formula, functional, modulus of rigidity (G) [GPa]
sillenite-type Bi12VO20, ML-r²SCAN, 29